According to ML-r2SCAN and r2SCAN+rVV10, La₄AgBiS₈ (space group R3m) has an optical anisotropy Δn of 0.04.
At the ML-hybrid DFT (HSE06) level, LiAgSe (space group P4/mmm) shows an optical anisotropy Δn of 0.04.
At the ML-r2SCAN, of the electrons alone, at long wavelengths level, SrSi₂O₅ (space group Cmmm) shows an optical anisotropy Δn of 0.04.
According to ML-DFT (r2SCAN), Sr₁₀Sb₆PdO₂₆ (space group P4₂nm) has an optical anisotropy Δn of 0.04.
According to ML-r2SCAN and HSE06, Rb₂IrF₆ (space group P3̄m1) has an optical anisotropy Δn of 0.04.
According to ML-DFT (r2SCAN), Cs2NaTl3F12 (space group R-3m) has an optical anisotropy Δn of 0.05.
According to ML-DFT (r2SCAN), yttrium oxyselenide (space group I4/mmm) has an optical anisotropy Δn of 0.23.
At the ML-r2SCAN and r2SCAN+rVV10 level, Ga₇AlAs₈ (space group F4̄3m) shows an optical anisotropy Δn of 0.00.
At the ML-r2SCAN and r2SCAN+rVV10 level, Cs₃ZnCl₅ (space group I4/mcm) shows an optical anisotropy Δn of 0.01.
According to ML-DFT (r2SCAN), Mo₂CdGeS₄ (space group Pmn2₁) has an optical anisotropy Δn of 0.65.
According to ML-DFT (r2SCAN), NdZnAsO (space group P4/nmm) has an optical anisotropy Δn of 0.43.
At the ML-r2SCAN and HSE06 level, Eu2CF2 (space group P-3m1) shows an optical anisotropy Δn of 0.58.
At the ML-r2SCAN, of the electrons alone, at long wavelengths level, Tl₆AgIBr₂O₅ (space group Pbca) shows an optical anisotropy Δn of 0.06.
According to ML-DFT (r2SCAN), Ca₇GeMo₈O₃₂ (space group P1) has an optical anisotropy Δn of 0.06.
According to ML-DFT (r2SCAN), Wadsley–Roth Nb₁₂WO₃₃ has an optical anisotropy Δn of 0.08.
According to ML-hybrid DFT (HSE06), Mg2TiSiN4 (space group Pmn21) has an optical anisotropy Δn of 0.15.
At the ML-hybrid DFT (HSE06) level, Ag₂BiAlS₄ (space group Pmn2₁) shows an optical anisotropy Δn of 0.29.
At the ML-DFT (r2SCAN) level, Mg₅(PO₄)₃F (space group P6₃/m) shows an optical anisotropy Δn of 0.01.
According to ML-r2SCAN+rVV10 and HSE06, AgNb₂F₁₂ (space group P1̄) has an optical anisotropy Δn of 0.07.
At the ML-DFT (r2SCAN) level, NaBaF3 (space group Pm-3m) shows an optical anisotropy Δn of 0.00.
At the ML-hybrid DFT (HSE06) level, AsVO₅ (space group P2₁2₁2₁) shows an optical anisotropy Δn of 0.14.
According to ML-hybrid DFT (HSE06), RbLu₃Cr₂O₈(OH)₆ (space group R3̄m) has an optical anisotropy Δn of 0.03.
At the ML-DFT (r2SCAN) level, Ba₆Sb₂PN (space group P1̄) shows an optical anisotropy Δn of 0.11.
According to ML-DFT (r2SCAN), samarium monoaluminate (space group P4/nmm) has an optical anisotropy Δn of 0.03.
According to ML-r2SCAN+U and HSE06, Fr₃Co₂F₇ (space group C2) has an optical anisotropy Δn of 0.01.
At the ML-DFT (r2SCAN) level, SrPd₂O₅ (space group C2) shows an optical anisotropy Δn of 0.71.
At the ML-r2SCAN and r2SCAN+rVV10 level, MgZn₂Se₃ (space group Imm2) shows an optical anisotropy Δn of 0.01.
At the ML-hybrid DFT (HSE06) level, BaRa₂MgTe₄ (space group Cmcm) shows an optical anisotropy Δn of 0.04.
According to ML-hybrid DFT (HSE06), BaMgCrF₇ (space group P2₁/c) has an optical anisotropy Δn of 0.02.
At the ML-hybrid DFT (HSE06) level, Ca₃InN₃ (space group P2₁/c) shows an optical anisotropy Δn of 0.08.
According to ML-PBE0, of the electrons alone, at long wavelengths, AlSbO₃ (space group R3̄) has an optical anisotropy Δn of 0.15.
At the ML-r2SCANh, of the electrons alone, at long wavelengths level, InAl₇N₈ (space group Cm) shows an optical anisotropy Δn of 0.04.